According to an ML model of a dielectric-dependent hybrid with spin–orbit coupling, the junction between β-Ga1.75Al0.25O3 and β-Al1.25In0.25Ga0.5O3 grown on β-Al1.25In0.25Ga0.5O3(001) (remark: this method failed a lab check) has a valence band discontinuity ΔEv (positive if higher in β-Al0.25Ga1.75O3) of 0.20 eV.

At the ML model of a dielectric-dependent hybrid with spin–orbit coupling level, β-Al1.5In0.5O3/β-AlIn0.5Ga0.5O3 on β-AlIn0.25Ga0.75O3(001) (remark: this method failed a lab check) shows a valence band discontinuity ΔEv (positive if higher in β-Al1.5In0.5O3) of -0.30 eV.

At the ML model of a dielectric-dependent hybrid with spin–orbit coupling level, the junction between β-Al0.25In0.25Ga1.5O3 and β-In0.5Al1.5O3 grown on β-Al0.25In0.25Ga1.5O3(010) (remark: this method failed a lab check) shows a valence band discontinuity ΔEv (positive if higher in β-Al0.25In0.25Ga1.5O3) of 0.26 eV.

At the ML model of a dielectric-dependent hybrid with spin–orbit coupling level, the junction between β-Ga1.75In0.25O3 and β-Ga1.25Al0.75O3 grown on β-Al0.5Ga1.5O3(001) (remark: this method failed a lab check) shows a valence band discontinuity ΔEv (positive if higher in β-In0.25Ga1.75O3) of 0.09 eV.

According to an ML model of a dielectric-dependent hybrid with spin–orbit coupling, the junction between PbHfO3 and BaTiO3 grown on La0.5Bi0.5LuO3(001) (remark: this method failed a lab check) has a valence band discontinuity ΔEv (positive if higher in PbHfO3) of 0.37 eV.

According to an ML model of a dielectric-dependent hybrid with spin–orbit coupling, the junction between β-In0.5Al1.5O3 and β-Ga1.5Al0.5O3 grown on β-Al1.5In0.25Ga0.25O3(010) (remark: this method failed a lab check) has a valence band discontinuity ΔEv (positive if higher in β-Al1.5In0.5O3) of -0.29 eV.

According to an ML model of a dielectric-dependent hybrid with spin–orbit coupling, the junction between Sr0.5Pb0.5Hf0.25Ti0.75O3 and CaHfO3 grown on GdInO3(001) (remark: this method failed a lab check) has a valence band discontinuity ΔEv (positive if higher in Sr0.5Pb0.5Hf0.25Ti0.75O3) of 1.29 eV.

According to an ML model of a dielectric-dependent hybrid with spin–orbit coupling, the junction between NaTaO3 and Sr0.5Pb0.5Hf0.75Ge0.25O3 grown on LaAl0.75Sc0.25O3(001) (remark: this method failed a lab check) has a valence band discontinuity ΔEv (positive if higher in NaTaO3) of -1.33 eV.

At the ML model of a dielectric-dependent hybrid with spin–orbit coupling level, the junction between AgNbO3 and KNbO3 grown on LSAT(001) (remark: this method failed a lab check) shows a valence band discontinuity ΔEv (positive if higher in AgNbO3) of 1.02 eV.

According to an ML model of a dielectric-dependent hybrid with spin–orbit coupling, the junction between BaSnO3 and PbSn0.75Hf0.25O3 grown on K0.5Na0.5TaO3(001) (remark: this method failed a lab check) has a valence band discontinuity ΔEv (positive if higher in BaSnO3) of -1.17 eV.

At the ML model of a dielectric-dependent hybrid with spin–orbit coupling level, the junction between Pb0.5Ba0.5TiO3 and Na0.5K0.5NbO3 grown on KNbO3(001) (remark: this method failed a lab check) shows a valence band discontinuity ΔEv (positive if higher in Ba0.5Pb0.5TiO3) of 0.71 eV.

At the ML model of a dielectric-dependent hybrid with spin–orbit coupling level, β-Al1.5In0.5O3/β-AlIn0.25Ga0.75O3 on β-Al2Se3(010) (remark: this method failed a lab check) shows a valence band discontinuity ΔEv (positive if higher in β-Al1.5In0.5O3) of -0.14 eV.

At the ML model of a dielectric-dependent hybrid with spin–orbit coupling level, the junction between PbTiO3 and BiSc0.75Al0.25O3 grown on GdScO3(001) (remark: this method failed a lab check) shows a valence band discontinuity ΔEv (positive if higher in PbTiO3) of 0.24 eV.

According to an ML model of a dielectric-dependent hybrid with spin–orbit coupling, PbTiO3/Ba0.5Sr0.5ZrO3 on SrTiO3(001) (remark: this method failed a lab check) has a valence band discontinuity ΔEv (positive if higher in PbTiO3) of 1.48 eV.

At the ML model of a dielectric-dependent hybrid with spin–orbit coupling level, the junction between Ca0.5Ba0.5TiO3 and RbNb0.5Ta0.5Se3 grown on SrTiO3(001) (remark: this method failed a lab check) shows a valence band discontinuity ΔEv (positive if higher in Ba0.5Ca0.5TiO3) of -0.01 eV.

At the ML model of a dielectric-dependent hybrid with spin–orbit coupling level, the junction between NaSbO3 and KTaO3 grown on KTa0.75Nb0.25O3(001) (remark: this method failed a lab check) shows a valence band discontinuity ΔEv (positive if higher in NaSbO3) of -0.34 eV.